TiW2O8 (P-3m1), W and Ti on each other's sites, charge: 0 by ML-r2SCAN+rVV10 => defect formation energy E$_{form}$ of a closely spaced antisite pair 2.17 eV
hexagonal As (No. 194), dilute Y dopant by ML-r²SCAN => heat of solution with respect to the pure elemental solute -1.23 eV
crystalline Mo$_{3}$HfC$_{4}$ in contact with a-HfO$_{2}$, with 7 interfacial O atoms per nm² by ML-r²SCAN (remark: a learned potential made the glass; this method failed a lab check) => metal gate effective work function 4.30 eV
orthorhombic ZnCl$_{2}$ (No. 72), chlorine vacancy by ML-r2SCAN+rVV10 with HSE06 band edges (remark: further charges may be stable) => charge-state transition level (0/−1) referenced to the VBM 3.95 eV
rhombohedral RhPdPb$_{4}$(02-21) (No. 166) by ML-RPBE => ΔE_OH* (RPBE) 0.33 eV
cubic TiVMoIr (No. 216) by ML-r²SCAN => ω$_{p}$ 3.11 eV
Cu$_{3}$Au(111)/IrSi(011) by ML-r2SCAN+rVV10 (remark: this method failed a lab check) => work of separation 2.87 J/m²
glassy strontium tellurium oxynitride (Sr$_{0.55}$Te$_{0.45}$O$_{1.109}$N$_{0.227}$) by ML-HSE (remark: a learned potential made the glass) => estimated bandgap energy with band tails included 3.33 eV